These notes report only estimates from a machine-learned model of what the named methods would give, not calculations or measurements. Some random noise has been added.

Q: What is the estimated r2SCAN+rVV10 work of separation for O-ended PdCoO2(0001) (delafossite structure) covered first with 6.1e14 atoms/cm² of O and then with Pt(001) (remark: this method has passed no lab check, and failed one on pairs that react)? A: 1.1 J/m2.
The estimated r2SCAN+rVV10 number for the work of adhesion (energy per area to part the interface into relaxed surfaces, leaving the impurity where the energy is lower) of Pt3Sn(111) deposited over a sheet density of 1.1e15 B atoms per cm² on rhombohedral trifluoride-type AlF3(01-12) (remark: this method failed a lab check: a work of adhesion's change between two substrates) is about 0.40 J/m2.
Modelling an interface holding Mg at a coverage of 0.88 ML between Bi(0001) and Ti2N(111) (anti-rutile structure) (remark: not checked against measurements) with estimated r2SCAN, one finds that the separation energy per unit area (after relaxation, impurity kept on the side that minimizes the energy) is about 1.6 J/m².
For a defect pair in monolayer MoTe2 with one P atom in place of a host Mo atom next to the Zn-on-Te substitution, we find the estimated HSE06 neutral complex binding energy to be 1.7 eV.
Estimated segregation energy (final minus initial energy as the dopant leaves the semiconductor interior for the best interface site) for an interface between Al (fcc) and Si(110) containing interstitial Nb (remark: an idealized interface) (estimated r2SCAN): about -2.67 eV.
Note on a film of Ce(001) on TaSi2(10-11) (C40 structure) with 5.4 Zr atoms per square nanometre at the interface (remark: not checked against measurements): relaxed separation work (lower of the values for leaving the impurity on the film or on the substrate) with estimated r2SCAN is 1.85 J/m2.
Going by estimated r2SCAN+rVV10, the relaxed work of adhesion for Cu(001) deposited over H at a coverage of 0.31 ML on C-ended tungsten carbide-type WC(0001) (remark: this method has passed no lab check, and failed one on pairs that react) should be 3.17 J/m2.
Applied to one Si atom in place of a host S atom next to Al at an interstitial site in bulk 2H-MoS2, estimated HSE06 gives the binding energy (drop in energy from two distant neutral defects to one neutral pair) as 1.9 eV.
In estimated HSE06, the defect-pair binding energy (all species neutral, positive for attraction) associated with a defect pair in β-Si3N4 with the Nb_Si substitutional defect next to one Zn atom in place of a host Si atom is about 4.96 eV.
Note on one Cr atom in place of a host Si atom and Cu substituting for Si side by side in SiGe (F-43m): pair dissociation energy (energy needed to split the neutral pair into isolated neutral defects) with estimated HSE06 is about 0.19 eV.
Checked the estimated HSE06 pair stabilization energy (energy saved by combining two neutral defects into a neutral complex) for Cu substituting for Si immediately neighbouring Na at a site normally held by Si in SiGe and got about 1.17 eV.
The estimated r2SCAN result for the segregation energy (minimum dopant energy over interface sites minus its energy within the semiconductor) of the amorphous Lu2O3/Ge(001) heterointerface hosting the Sc_i defect (remark: an idealized interface; a learned potential made the glass) is -4.3 eV.
What does estimated HSE06 give for the binding energy (energy released when two neutral defects form a neutral pair) of the first-neighbour pair formed by the Mo_Si substitutional defect and substitutional Zr on the Si site in hafnon, HfSiO4? 0.4 eV.
Density functional theory with estimated HSE06 puts the trapping energy (energy released when the neutral cluster binds one more neutral interstitial) for germanium containing interstitial S attached to a monovacancy with four N substituted in its first shell at 1.6 eV.
According to estimated HSE06, the binding energy for the nearest-neighbour pair of one Li atom in an interstitial position and substitutional Li in germanium (remark: all defects neutral) equals 1.39 eV.
Result for a vacancy decorated with one Si on adjacent substitutional sites in Ge with one Al atom in an interstitial position attached (remark: all defects neutral), estimated HSE06 level, stepwise interstitial binding energy: 5.8 eV.
For the segregation energy (dopant energy at the best interface site minus that inside the semiconductor) of amorphous Y0.8Sr0.2O1.4 on Si(001) with P occupying one Si site at the interface (remark: an idealized interface; a learned potential made the glass), estimated r2SCAN yields about -0.38 eV.
Modelling silicon containing the Ge-on-Si substitution and an interstitial Ru atom as nearest neighbours with estimated HSE06, one finds that the neutral-state binding energy is 0.0 eV.
